Estimates for ideal, clean interfaces

YbHg(110)/hafnium(10-11) junction by estimated r²SCAN+rVV10 -> ideal work of separation (W_sep) 2.55 J/m²